Rough figures, taken from calculations and perturbed at random

[approximate HSE06] CuAu-I ordered As2GaIn, As vacancy paired with S substituting for As (V_{As}–S_{As}), an ordered alloy: (2+/0) thermodynamic transition level above the valence band edge = 0.83 eV
[approximate HSE06] AlN (aluminium nitride), interstitial N paired with interstitial N (N_{i}–N_{i}): (2+/+) thermodynamic transition level above the valence band edge = 2.19 eV
[approximate HSE06] 4H-carborundum, Al substituting for Si paired with Al substituting for Si (Al_{Si}–Al_{Si}): (0/−) thermodynamic transition level above the valence band edge = -0.1 eV
[approximate HSE06] monoclinic HfO2 in P21/c, La on Hf's site next to interstitial Cu: (2+/+) thermodynamic transition level above the valence band edge = 0.98 eV
[approximate HSE06] beta-gallia in C2/m, S substituting for O paired with Cl substituting for O (S_{O}–Cl_{O}): (3+/+) thermodynamic transition level above the valence band edge = 0.94 eV
[approximate HSE06] theta-aluminium oxide in C2/m, O vacancy paired with N substituting for O (V_{O}–N_{O}) (remark: a lower state of N_O–v_O(+2) may be missing): (3+/2+) thermodynamic transition level above the valence band edge = 0.29 eV
[approximate HSE06] 2H-molybdenum(IV) sulfide, P substituting for S paired with P substituting for S (P_{S}–P_{S}) (remark: P_S–P_S(-1) has its parts in two layers; P_S–P_S(-2) has its parts in two layers): (−/2−) thermodynamic transition level above the valence band edge = -0.03 eV
[approximate HSE06] AlAs (aluminium arsenide), As vacancy paired with Si substituting for Al (V_{As}–Si_{Al}) (remark: Si_Al–v_As can rearrange into a lower defect): (2+/0) thermodynamic transition level above the valence band edge = 0.83 eV
[approximate HSE06] diamond (carbon), substitutional O atom paired with a substitutional Mg atom (O_{C}–Mg_{C}): (2+/+) thermodynamic transition level above the valence band edge = 0.48 eV
[approximate HSE06] wurtzite GaN in P63mc, Si on Ga's site next to Sn on Ga's site (remark: at or just beyond a band edge in HSE06): (2+/0) thermodynamic transition level above the valence band edge = 3.1 eV
[approximate HSE06] hexagonal La2O3 in P-3m1, Ge on La's site next to a vacancy of O: (3+/+) thermodynamic transition level above the valence band edge = 3.13 eV
[approximate HSE06] GaAs (gallium(III) arsenide), Se substituting for As paired with S substituting for As (Se_{As}–S_{As}) (remark: the host may rearrange around S_As–Se_As(0)): (2+/0) thermodynamic transition level above the valence band edge = 1.59 eV
[approximate HSE06] hafnon (hafnium orthosilicate), O vacancy paired with B substituting for Si (V_{O}–B_{Si}) (remark: B_Si–v_O(-4) has rearranged away from the named sites; some electrons of B_Si–v_O(-4) may be the host's own; B_Si–v_O(-4) may not be converged; B_Si–v_O(-5) has rearranged away from the named sites; some electrons of B_Si–v_O(-5) may be the host's own; B_Si–v_O(-5) may not be converged): (4−/5−) thermodynamic transition level above the valence band edge = 7.01 eV
[approximate HSE06] monoclinic ZrO2 in P21/c, C on O's site next to Ge on Zr's site: (2+/2−) thermodynamic transition level above the valence band edge = 3.06 eV
[approximate HSE06] HfZrO4 (hafnium zirconate) in Pc, Ti substituting for Hf paired with C substituting for O (Ti_{Hf}–C_{O}), an ordered alloy (remark: the host may rearrange around C_O–Ti_Hf(+4)): (4+/2+) thermodynamic transition level above the valence band edge = 2.22 eV
[approximate HSE06] h-boron nitride, Si substituting for B paired with O substituting for N (Si_{B}–O_{N}): (2+/+) thermodynamic transition level above the valence band edge = 2.13 eV
[approximate HSE06] InGaZnO4 (indium gallium zinc oxide) in P2/m, Zn on the Ga site paired with Ga on the Zn site (Zn_{Ga}–Ga_{Zn}), an ordered alloy: (+/0) thermodynamic transition level above the valence band edge = 0.2 eV
[approximate HSE06] low quartz (silicon dioxide), Mg substituting for Si paired with Ge substituting for Si (Mg_{Si}–Ge_{Si}) (remark: the host may rearrange around Ge_Si–Mg_Si(+2); the host may rearrange around Ge_Si–Mg_Si(+1)): (2+/+) thermodynamic transition level above the valence band edge = 0.62 eV
[approximate HSE06] MgO in Fm-3m, Li on Mg's site next to N on O's site: (3+/0) thermodynamic transition level above the valence band edge = 1.08 eV
[approximate HSE06] bixbyite indium sesquioxide, H interstitial paired with W substituting for In (H_{i}–W_{In}): (4+/3+) thermodynamic transition level above the valence band edge = 1.8 eV
[approximate HSE06] ZnO (zinc(II) oxide), O vacancy paired with Sn substituting for Zn (V_{O}–Sn_{Zn}) (remark: Sn_Zn–v_O(+4) may not be converged): (4+/2+) thermodynamic transition level above the valence band edge = -0.16 eV
[approximate HSE06] Ge (germanium), substitutional Ga atom paired with a substitutional Ga atom (Ga_{Ge}–Ga_{Ge}) (remark: Ga_Ge–Ga_Ge(-1) may not be converged): (−/2−) thermodynamic transition level above the valence band edge = 0.5 eV
[approximate HSE06] rhombohedral lanthanum aluminum oxide, Al vacancy paired with N substituting for O (V_{Al}–N_{O}): (3−/4−) thermodynamic transition level above the valence band edge = 2.55 eV
[approximate HSE06] zinc-blende GeSi, H interstitial (H_{i}), an ordered alloy: (+/−) thermodynamic transition level above the valence band edge = 0.26 eV
[approximate HSE06] ceria (cerium(IV) oxide), Sc substituting for Ce (Sc_{Ce}) (remark: the host may rearrange around Sc_Ce(+1)): (+/−) thermodynamic transition level above the valence band edge = 0.63 eV
[approximate HSE06] GaSb (gallium(III) antimonide), Ga vacancy (V_{Ga}): (2−/3−) thermodynamic transition level above the valence band edge = -0.14 eV
[approximate HSE06] beta-trisilicon tetranitride, N vacancy paired with C substituting for Si (V_{N}–C_{Si}) (remark: C_Si–v_N can rearrange into a lower defect): (+/0) thermodynamic transition level above the valence band edge = 2.84 eV